# Machine-learning estimates for possibly hypothetical materials

Within ML-DFT-r2SCAN, IrMoRh4 in Cmmm, no. 65 is found to have a phonon-limited resistivity at 300 K of 13.2 μΩ cm.

Within ML-DFT-r2SCAN, AuIr2Tm5 in I4/mcm, no. 140 is found to have a bulk modulus of 88 GPa.

Within ML-DFT-HSE06, the (102) facet of AlLi5Mg2P4 in I-42m, no. 121 (from the bulk band edges) is found to have an ionization energy of 4.66 eV.

Ni(001) deposited on BaO(001) was studied in ML-r2SCAN+rVV10 with HSE06 band edges, where its electron barrier equals 1.14 eV.

Within ML-DFT-HSE06, the (31-2) facet of Ho4N2Se3 in C2/m, no. 12 (from the bulk band edges) (remark: 4f levels left out) is found to have an ionization energy of 5.10 eV.

Within ML-r2SCAN+rVV10, fcc Pb(110)/triclinic HfZrO4(001) [baddeleyite (001)], fit 2 (remark: this method failed a lab check) is found to have a work of separation of 0.51 J/m².

Within ML-r2SCAN+rVV10, Si–Mg–O–N glass (30.2 at.% Si, 8 at.% Mg, 48.8 at.% O and 13 at.% N) (remark: a learned potential made the glass) is found to have a density of 2.62 g/cm³.

Within ML-HSE06 with spin-orbit coupling where it matters, over all directions, CsTbMo2O8 in Pccm is found to have a mean electron mass of 2.18 m_e.

AlNa3O5Si in Pna21, no. 33 was studied in ML-DFT-r2SCAN, where its energy of formation equals -2.65 eV/atom.

Within ML-r2SCAN with HSE06 band edges, Mg on the Y site in N3YZn3 in P63/mmc, no. 194 (remark: further charges may be stable) is found to have a transition level above valence band (0/-1) of 0.02 eV.

I in an interstitial position in CuGaTe4Zn2 in I-4, no. 82 was studied in an ML model of the study of a defect (r2SCAN, against HSE06's band edges) (remark: further charges may be stable), where its defect's formation energy in mid-gap, under the growth that favours it equals 3.42 eV.

Ti2In5 on AlGaN2(000-1) was studied in ML-r2SCAN with HSE06 band edges (remark: this method failed a lab check), where its electron barrier equals 1.77 eV.

Within ML-r2SCANh, Se5SiV2 in P21/m, no. 11 is found to have an estimated band gap of 1.04 eV.

Within ML-r2SCAN+rVV10, Ga13.4Sn11.9In10.4Si1.5O62.7 glass (remark: a learned potential made the glass) is found to have a formation energy of -1.89 eV/atom.

Ca3Pb4S7 in Ama2, no. 40 was studied in ML-r2SCAN+rVV10, where its mean electron mass equals 0.32 m_e.

CaGaI4 in I-4 was studied in ML-r2SCAN+rVV10, where its mean electron mass equals 1.38 m_e.

Within ML-DFT-r2SCAN, O4SeSm in P2/c, no. 13 is found to have a mean lattice thermal conductivity with one isotope of each element at 300 K by the Boltzmann equation in r2SCAN of 3.7 W/(m K).

Within ML-DFT-r2SCAN, C6N9Sc in Amm2, no. 38 is found to have a mean electron mass of 1.39 m_e.

Cu3Li6Si2Zn in F-43m, no. 216 was studied in ML-DFT-r2SCAN, where its bulk modulus equals 69 GPa.

Within ML-DFT-r2SCAN, Au12Ca6CoCu9Fe3Sn3 in P-1, no. 2 is found to have a plasma frequency of 2.88 eV.

CrS6Ta3 in P6322, no. 182 was studied in ML-DFT-HSE06, where its estimated band gap equals 0.00 eV.

Within an ML model of a dielectric-dependent hybrid with spin–orbit coupling, the interface of PbHfO3 with KNbO3 grown on YLuO3(001) (remark: this method failed a lab check) is found to have an electron barrier from the first layer into the second of -1.09 eV.

ClCs4F2H in P2/m, no. 10 was studied in ML-DFT-r2SCAN, where its static permittivity equals 7.1.

Within ML-DFT-r2SCAN, Mn at infinite dilution in La (lanthanum metal) in Im-3m, no. 229 is found to have a heat of solution from its element of 0.64 eV.